# Machine-learning estimates

formula & symmetry & case & theory & remark & result \\
\hline
SiN2 & P43212 & (104) surface & ML-r2SCAN meta-GGA & - & valence band maximum below the vacuum level 5.73 eV \\
TaAl$_3$ deposited on Si(110), with interfacial Mg & - & - & ML-r2SCAN meta-GGA & - & interface energy E$_{int}$ 1.16 J/m2 \\
ML BiOCl/Sn(101) interface & - & - & ML-r2SCAN+rVV10 with HSE06 band edges & this method failed a lab check & electron Schottky barrier -0.25 eV \\
Na$_3$AgTh$_2$Se$_6$ & C2/m, monoclinic & - & ML-HSE06 hybrid DFT & - & predicted electronic band gap 2.77 eV \\